Estimates for ideal, clean interfaces

Calculations on LaSeF(10-14)/BaSnO3(100) with ML-predicted r2SCAN+rVV10 yield a work of separation (WoS) of 1.31 J m-2.
With ML-predicted r2SCAN+rVV10, we obtain for GeS(100)/CaMg2N2(0001) a work of separation (WoS) of 0.62 J m-2.
Calculations on Cu2ZnSnS4(001)/Ba3SiO5(110) with ML-predicted r2SCAN+rVV10 yield a work of separation (WoS) of 1.5 J m-2.
With ML-predicted r2SCAN+rVV10, we obtain for R-3m RbLaSe2(10-14) on Fm-3m SnTe(110) a work of separation (WoS) of 0.47 J m-2.
Calculations on TiGa3(101)/SrO2(001) with ML-predicted r2SCAN+rVV10 (remark: this method failed a lab check: work of separation) yield a work of separation (WoS) of 4.17 J m-2.
Calculations on TeO3(01-12)/ZnSiN2(010) with ML-predicted r2SCAN+rVV10 yield a work of separation (WoS) of 3.19 J m-2.
Calculations on TaB2(10-12)/LaRh(010) with ML-predicted r2SCAN+rVV10 yield a work of separation (WoS) of 2.61 J m-2.
Calculations on Pt(100)/ScSi(010) with ML-predicted r2SCAN+rVV10 yield a work of separation (WoS) of 4.62 J m-2.
With ML-predicted r2SCAN+rVV10, we obtain for PtCoO2(0001)/YGe3(001) a work of separation (WoS) of 4.52 J m-2.
With ML-predicted r2SCAN+rVV10, we obtain for LiZn(111)/MgI2(0001) (remark: this method failed a lab check: work of separation) a work of separation (WoS) of 0.3 J m-2.
With ML-predicted r2SCAN+rVV10, we obtain for a Na(110)/Sn-terminated orthorhombic perovskite-structured SrSnO3(010) stack (remark: this method failed a lab check: a work of adhesion's change between two substrates) an interfacial cleavage energy of 1.83 J m-2.
With ML-predicted r2SCAN+rVV10, we obtain for bcc W(111)/trigonal La2O3(01-11) (remark: this method failed a lab check: work of separation) a work of separation (WoS) of 1.74 J m-2.
Calculations on Nb(100)/La2Sn2O7(100) with ML-predicted r2SCAN+rVV10 (remark: this method failed a lab check: work of separation) yield a work of separation (WoS) of 3.04 J m-2.
Calculations on Y(0001) on ZrO2(110) (polar orthorhombic hafnia structure) with ML-predicted r2SCAN+rVV10 (remark: this method failed a lab check: a work of adhesion's change between two substrates) yield an interfacial cleavage energy of 2.36 J m-2.
Calculations on ZrTe2(0001)/CeO2(111) with ML-predicted r2SCAN+rVV10 (remark: this method failed a lab check: work of separation) yield a work of separation (WoS) of 0.45 J m-2.
Calculations on R-3c Zr3O(10-11) on Pnma Ni2Si(001) with ML-predicted r2SCAN+rVV10 yield a work of separation (WoS) of 4.09 J m-2.